- orthorhombic Bi2Au3Cs3 (space group Ibam), substitutional vanadium on the bismuth site, growth conditions most conducive to defect formation: ML-r²SCAN with HSE06 band edges (remark: further charges may be stable) formation energy with Fermi level in mid gap 2.34 eV
- tetragonal Ga2AsP (space group I-42d), arsenic self-interstitial (As_i), growth conditions most conducive to defect formation: ML-r²SCAN+rVV10 with HSE06 band edges (remark: further charges may be stable) formation energy with Fermi level in mid gap 3.96 eV
- monoclinic Y7LaO12 (space group C2/c), substitutional zirconium on the yttrium site (Zr_Y), growth conditions most conducive to defect formation: ML-r²SCAN with HSE06 band edges (remark: further charges may be stable) formation energy with Fermi level in mid gap -1.29 eV
- monoclinic HfTlRbSe3 (space group P21/m), hafnium vacancy (V_Hf), growth conditions most conducive to defect formation: ML-r²SCAN+rVV10 with HSE06 band edges (remark: further charges may be stable) formation energy with Fermi level in mid gap 0.58 eV
- monoclinic TlHf2TeHO7 (space group Cc), substitutional antimony on the tellurium site (Sb_Te), growth conditions most conducive to defect formation: ML-r²SCAN with HSE06 band edges (remark: further charges may be stable) formation energy with Fermi level in mid gap 0.38 eV
- trigonal HfAg2O3 (space group P31m), silver vacancy (V_Ag), growth conditions most conducive to defect formation: ML-r²SCAN with HSE06 band edges (remark: further charges may be stable) formation energy with Fermi level in mid gap 0.59 eV
- monoclinic UCu2K2S4 (space group C2/m), substitutional gadolinium on the copper site (Gd_Cu), growth conditions most conducive to defect formation: ML-r²SCAN with HSE06 band edges (remark: further charges may be stable) formation energy with Fermi level in mid gap 2.67 eV
- rhombohedral LuTlTe2 (space group R-3m), substitutional tin on the thallium site (Sn_Tl), growth conditions most conducive to defect formation: ML-r²SCAN+rVV10 with HSE06 band edges (remark: further charges may be stable) formation energy with Fermi level in mid gap 0.62 eV
- ZnIn2Se2S2 (space group P1), Tl on Zn's site, in the growth that favours it most: ML-r²SCAN+rVV10 with HSE06 band edges (remark: further charges may be stable) formation energy with Fermi level in mid gap 0.41 eV
- monoclinic Ga2Sn2Se3S (space group C2), interstitial zinc atom (Zn_i): an ML model of the study of a defect (r²SCAN, against HSE06's band edges) (remark: further charges may be stable) defect's formation energy in mid-gap, under the growth that favours it 1.77 eV
- monoclinic CdTlLiSe3 (space group Cm), cadmium antisite on the thallium site (Cd_Tl), growth conditions most conducive to defect formation: ML-r²SCAN+rVV10 with HSE06 band edges (remark: further charges may be stable) formation energy with Fermi level in mid gap 0.43 eV
- Pb3ZrTi2O9 (space group Cm), Nb on Ti's site, in the growth that favours it most: ML-r²SCAN with HSE06 band edges (remark: further charges may be stable) formation energy with Fermi level in mid gap 0.24 eV
- triclinic Al3GaO6 (space group P-1), substitutional magnesium on the aluminum site (Mg_Al), growth conditions most conducive to defect formation: ML-r²SCAN with HSE06 band edges (remark: further charges may be stable) formation energy with Fermi level in mid gap 0.37 eV
- InSbO4 (space group P21/c), Sn on In's site, in the growth that favours it most: ML-r²SCAN with HSE06 band edges (remark: further charges may be stable) formation energy with Fermi level in mid gap -1.37 eV
- orthorhombic BeHg2Te3 (space group Cmc21), substitutional aluminum on the mercury site (Al_Hg), growth conditions most conducive to defect formation: ML-r²SCAN+rVV10 with HSE06 band edges (remark: further charges may be stable) formation energy with Fermi level in mid gap 0.35 eV
- In2WO6 (space group P2/c), O vacancy, in the growth that favours it most: ML-r²SCAN with HSE06 band edges (remark: further charges may be stable) formation energy with Fermi level in mid gap -0.59 eV
- triclinic Hg2LiB6PS5 (space group P-1), sulfur antisite on the mercury site (S_Hg), growth conditions most conducive to defect formation: ML-r²SCAN with HSE06 band edges (remark: further charges may be stable) formation energy with Fermi level in mid gap 1.65 eV
- RbCdCl3 (space group Pnma), Se on Cl's site, in the growth that favours it most: ML-r²SCAN+rVV10 with HSE06 band edges (remark: further charges may be stable) formation energy with Fermi level in mid gap 0.98 eV
- SrSm2PtO5 (space group P4/mbm), Sm on Pt's site, in the growth that favours it most: ML-r²SCAN with HSE06 band edges (remark: further charges may be stable) formation energy with Fermi level in mid gap 3.14 eV
- orthorhombic PrSI (space group Pmmn), interstitial hydrogen atom (H_i): an ML model of the study of a defect (r²SCAN+rVV10, against HSE06's band edges) (remark: further charges may be stable) defect's formation energy in mid-gap, under the growth that favours it 1.56 eV
- Ag6NbVTe8 (space group P-42m), Ag vacancy, in the growth that favours it most: ML-r²SCAN+rVV10 with HSE06 band edges (remark: further charges may be stable) formation energy with Fermi level in mid gap 0.26 eV
- rhombohedral Bi2GeS4 (space group R-3m), interstitial hydrogen atom (H_i): an ML model of the study of a defect (r²SCAN+rVV10, against HSE06's band edges) (remark: further charges may be stable) defect's formation energy in mid-gap, under the growth that favours it 0.70 eV
- cubic zinc oxide (ZnO) (space group Fm-3m), interstitial iron atom (Fe_i): an ML model of the study of a defect (r²SCAN, against HSE06's band edges) (remark: further charges may be stable) defect's formation energy in mid-gap, under the growth that favours it 1.99 eV
- K2ZnSiTe4 (space group C2/c), interstitial Si, in the growth that favours it most: ML-r²SCAN+rVV10 with HSE06 band edges (remark: further charges may be stable) formation energy with Fermi level in mid gap 2.00 eV
- rhombohedral boron monosulfide (BS) (space group R-3m), interstitial zinc atom (Zn_i): an ML model of the study of a defect (r²SCAN+rVV10, against HSE06's band edges) (remark: further charges may be stable) defect's formation energy in mid-gap, under the growth that favours it 4.37 eV
- orthorhombic SnAg2Se2S (space group Cmc21), substitutional fluorine on the sulfur site (F_S), growth conditions most conducive to defect formation: ML-r²SCAN+rVV10 with HSE06 band edges (remark: further charges may be stable) formation energy with Fermi level in mid gap 1.08 eV
- rhombohedral BiRa2SbO6 (space group R-3), antimony antisite on the bismuth site (Sb_Bi), growth conditions most conducive to defect formation: ML-r²SCAN with HSE06 band edges (remark: further charges may be stable) formation energy with Fermi level in mid gap 0.21 eV
- trigonal ZnCuLuAs2 (space group P3m1), zinc antisite on the lutetium site (Zn_Lu), growth conditions most conducive to defect formation: ML-r²SCAN+rVV10 with HSE06 band edges (remark: further charges may be stable) formation energy with Fermi level in mid gap 0.29 eV
- enargite-type copper selenophosphate, interstitial cobalt atom (Co_i): an ML model of the study of a defect (r²SCAN, against HSE06's band edges) (remark: further charges may be stable) defect's formation energy in mid-gap, under the growth that favours it 2.12 eV
- Zn2SnSiAs4 (space group I-4), P on Si's site, in the growth that favours it most: ML-r²SCAN with HSE06 band edges (remark: further charges may be stable) formation energy with Fermi level in mid gap 1.05 eV
- monoclinic Ba3NaSiS3 (space group C2/c), substitutional oxygen on the sulfur site (O_S), growth conditions most conducive to defect formation: ML-r²SCAN+rVV10 with HSE06 band edges (remark: further charges may be stable) formation energy with Fermi level in mid gap 1.11 eV
- Ho4Cr8Cd2Cu2Se17S2 (space group Pmn21), In on Cr's site, in the growth that favours it most: ML-r²SCAN+rVV10 with HSE06 band edges (remark: further charges may be stable) formation energy with Fermi level in mid gap 0.95 eV